{"compound": "Ag2Te2O5", "space_group": "R-3", "method": "ML-r2SCAN+rVV10", "effective hole mass [m_0]": 3.9}
{"compound": "MnH21C9N7Cl2O5", "space_group": "Cc", "method": "ML-r2SCAN meta-GGA", "effective hole mass [m_0]": 31.2}
{"compound": "Na3PdF6", "space_group": "Fmmm", "method": "ML-r2SCAN meta-GGA", "effective hole mass [m_0]": 13.7}
{"compound": "Si10H12O4S", "space_group": "P2_1", "method": "ML-r2SCAN+rVV10", "effective hole mass [m_0]": 3.4}
{"compound": "Li3NpCl6", "space_group": "R-3", "method": "ML-r2SCAN+rVV10", "effective hole mass [m_0]": 29.1}
{"compound": "SrAg2PuBr8", "space_group": "P-1", "method": "ML-r2SCAN+rVV10", "effective hole mass [m_0]": 2.67}
{"compound": "C12H10O4PbS2", "space_group": "C2/c", "method": "ML-r2SCAN+rVV10", "effective hole mass [m_0]": 3.8}
{"compound": "Ca7Sm7VO30", "space_group": "R-3m", "method": "ML-r2SCAN meta-GGA", "effective hole mass [m_0]": 3.5}